crystal; symmetry; method; Drude plasma energy (maximum over directions) [eV]
tetragonal V4AsSe8; I-4m2; ML-r2SCAN meta-GGA; 1.76
orthorhombic Ga12Sn3P; Pmmm; ML-r2SCAN meta-GGA; 8.26
monoclinic Sc6In5Ga6Sn2Ir5; Pm; ML-r2SCAN meta-GGA; 3.75
monoclinic Ca4Cu4Si3; C2/c; ML-r2SCAN meta-GGA; 3.38
orthorhombic V2Ru5As; Pbam; ML-r2SCAN meta-GGA; 2.99
monoclinic Sc3Ac4Co2; C2/m; ML-r2SCAN meta-GGA; 2.59
hexagonal Sn4Ge2PS; P-6m2; ML-r2SCAN meta-GGA; 5.12
Mg2RhAl6; P-3m1; ML-r2SCAN meta-GGA; 5.17
monoclinic Ac6PtTe5; C2/m; ML-r2SCAN meta-GGA; 1.57
Y2IrPtSi4; Amm2; ML-r2SCAN meta-GGA; 5.81
rhombohedral Ba8ScZn2CdBi6; R-3m; ML-r2SCAN+rVV10; 1.56
Sc4NiAu3; R-3m; ML-r2SCAN meta-GGA; 5.33
YSnP3; Pbcm; ML-r2SCAN+rVV10; 3.31
tetragonal ordered YHfGa0.5In0.5; I4mm; ML-r2SCAN meta-GGA; 3.58
orthorhombic La3MnS6; Cmc2_1; ML-r2SCAN+rVV10; 0.49
monoclinic Y8RhAg2; C2/m; ML-r2SCAN meta-GGA; 2.12
monoclinic CuCo; Cm; ML-r2SCAN meta-GGA; 6.87
orthorhombic NCeGaAl; Amm2; ML-r2SCAN meta-GGA; 2.49
tetragonal Rh4As2GaSi; P4/mmm; ML-r2SCAN meta-GGA; 5.26
TiCo4In5; P4/mmm; ML-r2SCAN meta-GGA; 2.67
Y2Rh3IrGe4; P-4m2; ML-r2SCAN meta-GGA; 5.06
orthorhombic ordered Ca1.5Ba1.5Pd2; Amm2; ML-r2SCAN meta-GGA; 1.87
tetragonal MoV3Fe4; P4/mmm; ML-r2SCAN meta-GGA; 4.67
orthorhombic MnVNi2P8; Pmmm; ML-r2SCAN meta-GGA; 2.27
La3Zr3RhO2; P-62m; ML-r2SCAN meta-GGA; 3.51
La9Mg2Al; P4/mmm; ML-r2SCAN meta-GGA; 3.16
rhombohedral Rh3RuPd2Al3; R-3m; ML-r2SCAN meta-GGA; 4.69
tetragonal Zn4Al2N; I4/mmm; ML-r2SCAN meta-GGA; 6.87
orthorhombic La8Ti6AgGe2W3; Immm; ML-r2SCAN meta-GGA; 2.21
hexagonal Sc4Al3Ga3OsRu; P-6m2; ML-r2SCAN meta-GGA; 2.70
tetragonal Zn2Pt3Al4Ge; P-4m2; ML-r2SCAN meta-GGA; 6.73
Sr2Nb3Si4Ir2Pt4; P4mm; ML-r2SCAN meta-GGA; 3.20